| compound | symmetry | case | method | remark | IP [eV] |
|---|---|---|---|---|---|
| Cs<sub>2</sub>LiAlN<sub>2</sub>(100) surface | Ibam, no. 72 | - | ML-r²SCAN | - | 1.32 |
| SmCuO<sub>3</sub>(110) surface | Cmme, no. 67 | - | ML-r2SCAN+U | 4f levels left out | 5.52 |
| Ca<sub>4</sub>LaGeP<sub>11</sub>(110) surface | P4<sub>2</sub>/nmc, no. 137 | - | ML-r²SCAN | - | 4.18 |
| Zr<sub>3</sub>O<sub>3</sub>P<sub>2</sub>(110) surface | Cmcm, no. 63 | - | ML-r²SCAN | - | 5.06 |
| Cs2BaSiO4 | P21/c | (010) surface | ML-r²SCAN | - | 3.15 |
| Sb2AsSe2 | C2/m | (20-1) surface | ML-r2SCAN+D4 | - | 4.48 |
| LuS2 | P21/c | (112) surface | ML-r2SCAN+rVV10 | - | 5.07 |
| La<sub>3</sub>BO<sub>6</sub>(21-34) surface | R-3, no. 148 | - | ML-r²SCAN | - | 4.29 |
| W<sub>24</sub>N<sub>47</sub>F(001) surface | C2, no. 5 | - | ML-r²SCAN | - | 5.77 |
| Ga<sub>2</sub>Mo<sub>4</sub>O<sub>9</sub>(10-12) surface | P-3, no. 147 | - | ML-r2SCAN+U | - | 4.91 |
| K<sub>3</sub>ReO<sub>5</sub>(10-1) surface | P2<sub>1</sub>, no. 4 | - | ML-r²SCAN | - | 4.09 |
| RbLiNb<sub>2</sub>O<sub>2</sub>F<sub>8</sub>(100) surface | Amm2, no. 38 | - | ML-r²SCAN | - | 8.16 |
| Sr<sub>4</sub>ZrN<sub>4</sub>(20-1) surface | P-1, no. 2 | - | ML-r2SCAN+rVV10 | - | 2.03 |
| CaMg<sub>2</sub>Ti<sub>2</sub>O<sub>7</sub>(010) surface | Cmc2<sub>1</sub>, no. 36 | - | ML-r²SCAN | - | 6.29 |
| FeVSbO6 | P42nm | (211) surface | ML-r2SCAN+U | - | 6.31 |
| ZnSb<sub>2</sub>(120) surface | Pna2<sub>1</sub>, no. 33 | - | ML-r²SCAN | - | 4.67 |